Task: estimate the ML-r2SCAN+rVV10 with HSE06 band edges result for Fe(110) on Y2Si2O7(111) (thortveitite structure).
Answer: n-type barrier height 2.19 eV

Task: estimate the ML-DFT-r2SCAN result for a-HfZrLaO$_{x}$N$_{y}$ (Hf:Zr:La = 40:33:27, O:N = 58:42) (remark: a learned potential made the glass).
Answer: dielectric constant κ (static) 25.8

Q: What does ML-r2SCAN+rVV10 give for tetragonal Cu$_{2}$ZnGeSe$_{4}$(101) covered by hexagonal TiB$_{2}$(10$\bar{1}$2) (remark: this method failed a lab check)?
A: The work of separation per unit area is 2.73 J m⁻².

Q: What does ML-r2SCAN+rVV10 give for Pm-3m Ti3AlC(110) on Pnma BaBr2(100) (remark: this method failed a lab check)?
A: The work of separation per unit area is 1.00 J m⁻².